Approximate values from a learned model for real and hypothetical materials

| Compound | Space group | Case | Method | Remark | Result |
|---|---|---|---|---|---|
| P63/mmc TaS2(0001) on I-42d CuGaSe2(110) | - | - | ML-r2SCAN+rVV10 with HSE06 band edges | this method failed a lab check | electron barrier 0.94 eV |
| I4/mmm Y2BiO2(001) on P213 CoSi(100) | - | - | ML-r2SCAN+rVV10 | this method failed a lab check | work of separation 2.79 J/m² |
| monolayer ZrS2 on Ta2Se | - | - | ML-r2SCAN+rVV10 | - | unrelaxed work of separation 0.43 J/m² |
| SiS2 | I-42d | O on S's site, in the growth that favours it most | ML-r2SCAN with HSE06 band edges | further charges may be stable | formation energy with Fermi level in mid gap 0.64 eV |